Learned estimates of DFT results for possibly hypothetical materials:

ML-r2SCAN gives Ba2Ru2ZnSb4 (P4/mnc) an electron-phonon resistivity at 300 K of 73 μΩ cm.

ML-PBEsol gives Sr2Pd15Ag2 (R-3m) an electron-phonon resistivity at 300 K of 40 μΩ cm.